Surrogate-model predictions

* monoclinic zirconium oxide (No. 14), lanthanum dopant on a zirconium site adjacent to an indium dopant on a zirconium site: estimated HSE06 E_b (In_Zr^0 + La_Zr^0 -> (In_Zr-La_Zr)^0, energy released on pairing) 1.27 eV
* wurtzite BeO (P63mc), B on Be's site next to Si on O's site: ML-predicted HSE06 E_b (B_Be^-3 + Si_O^-2 -> (B_Be-Si_O)^-5, energy released on pairing) 0.2 eV
* germanium (Ge), oxygen interstitial adjacent to calcium on a lattice site: estimated HSE06 E_b (neutral pair from neutral constituents, energy released on pairing) 1.03 eV
* gallium(III) nitride (GaN), sodium interstitial adjacent to an indium dopant on a gallium site: surrogate HSE06 E_b (neutral pair from neutral constituents, energy released on pairing) 0.07 eV
* diamond cubic Si (Fd-3m), Pd on Si's site next to interstitial Be: surrogate HSE06 E_b (n-type limit, E_F = E_c, energy released on pairing) 1.1 eV
* zinc(II) selenide (ZnSe), zirconium dopant on a zinc site adjacent to a beryllium dopant on a zinc site: estimated HSE06 E_b (E_F = E_v + E_g/2, energy released on pairing) 0.12 eV
* hexagonal La2O3 (P-3m1), O on La's site next to P on O's site: ML-predicted HSE06 E_b (E_F = E_v + E_g/2, energy released on pairing) 3.61 eV
* zinc-blende GaAs (F-43m), Mn on Ga's site next to P on As's site: estimated HSE06 E_b (E_F = E_v + E_g/2, energy released on pairing) 0.17 eV